Source of all values: a machine-learned model estimating the named method's output, not calculations or measurements. Some random noise has been added.

ML-DFT-r2SCAN puts the work of separation (relaxed, with the impurity staying on whichever surface gives the lower energy) for Al(001)/Al-terminated AlB$_{2}$(0001) with an amount of chlorine equivalent to 0.18 ML between film and substrate (remark: not checked against measurements) at 1.2 J/m^2.
Question: For CeO$_{2}$(110) covered first with 2.4 carbon atoms per square nanometre and then with Au(111) (remark: not checked against measurements), what is the relaxed adhesion energy (work per area to split the interface, minimized over which surface keeps the impurity) in ML-DFT-r2SCAN? Answer: 0.9 J/m^2.
The relaxed adhesion energy (work per area to split the interface, minimized over which surface keeps the impurity) for the Rh(111)/Sr-terminated SrHfO$_{3}$(101) boundary decorated with 13.6 atoms of chromium per square nanometre (remark: this method failed a lab check: a work of adhesion's change between two substrates), according to ML-r²SCAN+rVV10, is 1.6 J/m^2.
When NiAl(110) on YOF(0001) with fluorine at 1/3 monolayer coverage where the two meet (remark: not checked against measurements) is treated with ML-DFT-r2SCAN, the impurity-modified work of separation is about 0.7 J/m^2.
Based on ML-r²SCAN+rVV10, the work of separation for the K(110)/TiSi(001) stack with oxygen at 0.57 monolayer coverage between the layers (remark: this method has passed no lab check, and failed one on pairs that react) is estimated at about 1.1 J/m^2.
Method: ML-r²SCAN+rVV10; property: work of separation after relaxation; structure: the In(101)/baddeleyite-type ZrO$_{2}$(111) stack with 1.06 ML of nitrogen between the layers (remark: this method failed a lab check: a work of adhesion's change between two substrates); value: 0.5 J/m^2.
As for a film of Al$_{3}$Sc(111) on rock salt-type TaN(001) with hydrogen at 7.6 atoms per nm² at the interface (remark: this method has passed no lab check, and failed one on pairs that react), the separation energy per unit area (after relaxation, impurity kept on the side that minimizes the energy) with ML-r²SCAN+rVV10 comes out at 1.69 J/m^2.
ML-r²SCAN+rVV10 impurity-modified work of separation for MgF$_{2}$(110) covered first with an amount of hydrogen equivalent to 0.83 ML and then with Ag(001) (remark: this method failed a lab check: a work of adhesion's change between two substrates): 0.3 J/m^2.
What does ML-r²SCAN+rVV10 give for the relaxed adhesion energy (work per area to split the interface, minimized over which surface keeps the impurity) of the Sr(111)/N-terminated Ta$_{2}$N(-12-11) junction incorporating a sheet density of 1.4e15 carbon atoms per cm² (remark: this method has passed no lab check, and failed one on pairs that react)? about 1.9 J/m^2.
The short answer is that the ML-r²SCAN+rVV10 work of separation after relaxation for C54-type TiSi$_{2}$(111) coated with Al(001), with 2.2 atoms of sulfur per square nanometre at the boundary (remark: this method has passed no lab check, and failed one on pairs that react) is 1.5 J/m^2.
Density functional theory with ML-DFT-r2SCAN puts the interfacial work of separation for a film of Ag(001) on Pd$_{2}$Si(11-21) with 4.7 atoms of titanium per square nanometre at the interface (remark: not checked against measurements) at 2.2 J/m^2.
In the ML-DFT-r2SCAN description of the CuPd(110)/YF$_{3}$(001) stack with oxygen at 2.3 atoms per nm² between the layers (remark: not checked against measurements), the relaxed work of separation is 0.7 J/m^2.
System: the interface between Ag(111) and α-cristobalite-type SiO$_{2}$(101) containing hydrogen at 9.8 atoms per nm² (remark: this method failed a lab check: a work of adhesion's change between two substrates); functional: ML-r²SCAN+rVV10; relaxed interfacial work of separation: about 0.4 J/m^2.
